| compound | symmetry | theory | estimated band gap [eV] |
|---|---|---|---|
| C4H10ClF2N | #14 | ML-HSE06+D3 | 7.39 |
| Ba3CaY4S12 | P2/m | ML-HSE06 | 1.67 |